Approximate values from a learned model for known or invented materials (not first-principles results):

Task: estimate the ML-r2SCAN meta-GGA result for non-crystalline Au–Si–N (25 at.% Au, 23 at.% Si and 52 at.% N) (remark: a learned potential made the glass; the modulus is about 15% above a fully relaxed glass's).
Answer: E 102 GPa

Q: What does ML-HSE06 on a learned potential's paths give for migration of the hydrogen vacancy in H2Si4C4O (space group R-3m, No. 166) (ion charge: 3, path: the easiest)?
A: The diffusion barrier is 1.3 eV.